Estimated by a model fitted to DFT

According to surrogate HSE, the complex formed by the Si vacancy and a substitutional P impurity at the C site in 3C-SiC (space group F-43m, No. 216) has a binding energy of the complex (positive means attraction) for P_C⁺ + V_Si⁻ → (P_C-V_Si)⁰ of 2.49 eV.
According to estimated HSE, the complex formed by C in an interstitial position and a substitutional Ca impurity at the Zr site in monoclinic ZrO₂ has a binding energy of the complex (positive means attraction) for Fermi level at the host's own trapped hole's level of 0.28 eV.
At the ML-HSE level, the complex formed by Mn in an interstitial position and Fe in an interstitial position in monoclinic Ga₂O₃ shows a binding energy of the complex (positive means attraction) for Feᵢ⁰ + Mnᵢ⁰ → (Feᵢ-Mnᵢ)⁰ of 0.3 eV.
At the ML-estimated HSE level, the complex formed by a substitutional As impurity at the O site and a substitutional Al impurity at the Hf site in baddeleyite-type HfO₂ shows a binding energy of the complex (positive means attraction) for Al_Hf⁻ + As_O⁻ → (Al_Hf-As_O)²⁻ of 0.72 eV.
According to ML-predicted HSE, the complex formed by Co in an interstitial position and a substitutional Sn impurity at the Al site in 2H-AlN has a binding energy of the complex (positive means attraction) for Sn_Al⁻ + Coᵢ⁻ → (Sn_Al-Coᵢ)²⁻ of 0.83 eV.
At the ML-HSE level, C on O's site next to Ca on In's site in bixbyite In2O3 (space group Ia-3) shows a binding energy of the complex (positive means attraction) for C_O⁶⁺ + Ca_In⁻ → (C_O-Ca_In)⁵⁺ of 3.18 eV.
At the surrogate HSE level, the complex formed by C in an interstitial position and a substitutional P impurity at the O site in α-quartz SiO₂ shows a binding energy of the complex (positive means attraction) for P_O⁺ + Cᵢ²⁺ → (P_O-Cᵢ)³⁺ of 0.86 eV.
At the ML-HSE level, the complex formed by a substitutional Mg impurity and a substitutional Al impurity in c-Si shows a binding energy of the complex (positive means attraction) for neutral pair from neutral constituents of 1.33 eV.